Properties predicted by machine learning for materials that may not exist (not simulated directly).

Task: estimate the ML-r2SCAN+rVV10 with HSE06 band edges result for Pnma YCuS2(100) on Pnma SrGd2O4(001) (remark: 4f levels left out).
Answer: ΔE_v (YCuS2 relative to SrGd2O4) 1.80 eV

Q: What does ML-DFT (r2SCAN) give for Li4ScF7 (F-43m)?
A: The electron effective mass is 14.4 m₀.

Q: What does ML-G0W0 with spin-orbit coupling give for ScCrS3 (R-3, #148)?
A: The predicted E_g is 1.93 eV.

Q: What does ML-DFT (r2SCAN) give for HfScRuGa (F-43m, #216)?
A: The predicted E_g is 0.00 eV.

Task: estimate the ML-DFT (r2SCAN) result for glassy ZnMgWOx (Zn:Mg:W = 87:7:6) (remark: a learned potential made the glass).
Answer: static dielectric constant 13.2

Task: estimate the ML-r2SCAN and r2SCAN+rVV10 result for AgInGeTe4 (I-4, #82).
Answer: high-frequency dielectric constant 10.8

Q: What does ML-hybrid DFT (HSE06) give for CaBi2Mg2Si3O12 (I41/acd, #142)?
A: The predicted E_g is 4.50 eV.

Task: estimate the ML-DFT (r2SCAN) result for GdSi2B4Pd8Rh (P-6m2).
Answer: G 66 GPa

Task: estimate the ML-DFT (r2SCAN) result for GaGeVO6 (Pmn21, #31).
Answer: G 111 GPa

Q: What does ML-r2SCAN+U and HSE06 give for Y2ScZrO5N (P31m)?
A: The high-frequency dielectric constant is 4.49.

Q: What does ML-r2SCAN with HSE06 band edges give for TiS on AlGaN2(000-1) (remark: this method failed a lab check)?
A: The Φ_Bn is 1.49 eV.

Task: estimate the ML-DFT (r2SCAN) result for amorphous Al2O3 with a crystalline ScC overlayer (remark: a learned potential made the glass; this method failed a lab check).
Answer: metal gate effective work function 3.50 eV

Task: estimate the ML-r2SCAN with HSE06's shift result for glassy Zr–Ge–Sb (26 at.% Zr, 66 at.% Ge and 8 at.% Sb) (remark: a learned potential made the glass; this method failed a lab check).
Answer: predicted optical band gap (Tauc) 1.56 eV

Q: What does ML-hybrid DFT (HSE06) give for Ti7Al22Co14SbPd5 (P1, #1)?
A: The predicted E_g is 0.00 eV.

Q: What does ML-DFT (r2SCAN) give for the (100) surface plane of Hf2Ti3Ge4 (P21/c, #14)?
A: The work function Φ is 4.82 eV.

Q: What does ML-DFT (r2SCAN) give for Sc2NiSi3 (P6/mmm)?
A: The G is 81 GPa.

Q: What does ML-DFT (r2SCAN) give for Ni2GeSbP8Pt3 (Pbca, #61)?
A: The K_0 is 153 GPa.

Q: What does ML-r2SCAN with HSE06's shift give for amorphous In43Sn27Te16Se14 (remark: a learned potential made the glass; this method failed a lab check)?
A: The predicted optical band gap (Tauc) is 0.27 eV.

Task: estimate the ML-DFT (r2SCAN) result for the (10-10) surface plane of Zr7TiSi8Ge16 (P6/m, #175).
Answer: work function Φ 4.25 eV

Q: What does ML-hybrid DFT (HSE06) give for Fe incorporated on the Ge sublattice in GeO2 (C2/m, #12) (remark: further charges may be stable)?
A: The charge-state transition level (-/0) referenced to the VBM is 1.54 eV.

Task: estimate the ML-DFT (r2SCAN) result for the a-SiO2/a-HfO2 heterostructure with a ternary oxide interlayer of 75 cation% Sn and 25 cation% Rb (remark: a learned potential made the glass; this method failed a lab check; the HfO2 is largely crystalline).
Answer: ΔV_th -0.588 V

Task: estimate the ML-r2SCAN+rVV10 result for amorphous Mg87Sb13 oxide (remark: a learned potential made the glass).
Answer: ρ 3.68 g/cm^3

Q: What does ML-DFT (r2SCAN) give for glassy Ti–Mo–N (38 at.% Ti, 9 at.% Mo and 53 at.% N) (remark: a learned potential made the glass; the modulus is about 15% above a fully relaxed glass's)?
A: The elastic modulus is 190 GPa.

Q: What does ML-DFT (r2SCAN) give for the (001) surface plane of LiBe4P3 (Cmcm, #63)?
A: The surface energy is 0.53 J m⁻².